The following values are all machine-learning estimates of the named functional's results, rather than calculations or measurements. Some random noise has been added.

For the relaxed separation energy per unit area of Ca(001) deposited over 13.4 atoms of C per square nanometre on WC-terminated W<sub>2</sub>C(110) (ζ-Fe2N structure) (remark: not checked against measurements), ML-predicted r2SCAN yields 1.6 J/m^2.
With the ML-predicted r²SCAN+rVV10 functional, the work of separation (relaxed, with the impurity staying on whichever surface gives the lower energy) for Al(111) on Li<sub>2</sub>O(111) (antifluorite structure) with 4.8 atoms of H per square nanometre trapped beneath the film (remark: this method failed a lab check: a work of adhesion's change between two substrates) works out to 0.9 J/m^2.
The short answer is that the ML-predicted r²SCAN+rVV10 relaxed work of separation (cost per unit area of detaching the film, with the impurity on the more favourable face) for the Ag(111)/Hf-terminated HfB<sub>2</sub>(0001) (aluminium diboride structure) interface after the addition of 1.3e15 C atoms per square centimetre (remark: this method has passed no lab check, and failed one on pairs that react) is 1.52 J/m^2.
In the case of CaF<sub>2</sub>(111) (fluorite structure) covered first with 2.0e14 atoms/cm² of O and then with Rh(001) (remark: this method failed a lab check: a work of adhesion's change between two substrates), the work of separation after relaxation from ML-predicted r²SCAN+rVV10 is 0.8 J/m^2.
This section concerns Nb(110) on YF<sub>3</sub>(010) (β-YF3 structure) with 8.4 atoms/nm² of O trapped beneath the film (remark: not checked against measurements), whose relaxed separation work in ML-predicted r2SCAN is about 0.5 J/m^2.
For the relaxed work of separation (cost per unit area of detaching the film, with the impurity on the more favourable face) of the Pb(111)-on-AlF<sub>3</sub>(01-12) (rhombohedral trifluoride structure) interface carrying 8.3e14 C atoms per square centimetre (remark: this method failed a lab check: a work of adhesion's change between two substrates), ML-predicted r²SCAN+rVV10 yields about 0.48 J/m^2.
The entry for the Pt(001)/MgO(110) (rock salt structure) interface with C at a coverage of 0.45 ML (remark: this method failed a lab check: a work of adhesion's change between two substrates) records the ML-predicted r²SCAN+rVV10 work of separation (relaxed separated slabs minus the joined interface, per unit area, with the impurity on its preferred side) as 1.9 J/m^2.
When the TiAl(101)/BeAl<sub>2</sub>O<sub>4</sub>(101) (olivine structure) junction incorporating Si at a dose of 1.2e15 cm^-2 (remark: this method failed a lab check: a work of adhesion's change between two substrates) is treated with ML-predicted r²SCAN+rVV10, the relaxed work of separation (impurity left on the energetically preferred surface) is 1.3 J/m^2.
For a system consisting of Pd(111) deposited over an amount of Mg equivalent to 0.40 ML on TiO<sub>2</sub>(101) (rutile structure) (remark: not checked against measurements), the ML-predicted r2SCAN relaxed separation work is 1.7 J/m^2.
For the Al<sub>3</sub>Sc(111)/Ti-terminated TiB<sub>2</sub>(0001) (aluminium diboride structure) boundary decorated with Si at an areal density of 1.9 nm^-2 (remark: this method has passed no lab check, and failed one on pairs that react), we find the ML-predicted r²SCAN+rVV10 interfacial work of separation to be 3.39 J/m^2.
